Estimates from a network trained on simulations for known or invented materials (not calculations):

According to ML-r2SCAN, TaFe4C (space group Cmmm, orthorhombic) has an interband ε2 (1.5 eV) of 27.1.

At the ML-r2SCAN level, Y2PdGe2 (space group C2/m, monoclinic) shows an interband ε2 (1.5 eV) of 17.1.